# Output of a DFT surrogate for real and hypothetical materials

Within ML-DFT-r2SCAN, MgScFeS₄ (Imma, orthorhombic) (at T = 300 K) is found to have a lattice thermal conductivity κ_l in the absence of isotopic disorder of 7.3 W m⁻¹ K⁻¹.